* HfPd2C3 (space group No. 164), (10-12) surface: ML-RPBE RPBE adsorption energy of CO -0.9 eV
* non-crystalline GeAlON (27.7 at.% Ge, 7.8 at.% Al, 59.3 at.% O and 5.2 at.% N): ML-DFT (r2SCAN) (remark: a learned potential made the glass) energy of formation (E_form) -2.2 eV/atom